Learned estimates of DFT results for materials that may not exist.

- Fm-3m Co2FeAl(100) on Pnma CuSbS2(001): ML-r2SCAN+rVV10 with HSE06 band edges (remark: this method failed a lab check) electron injection barrier 0.68 eV